Rough figures, taken from calculations and perturbed at random

{"formula": "α-Al2O3", "case": "Zn_Al-Cu_i pair", "xc": "approximate HSE06", "remark": "the host may rearrange around Zn_Al–Cu_i(-2); Zn_Al–Cu_i can rearrange into a lower defect", "ε(0/-2) − E_V [eV]": 7.07}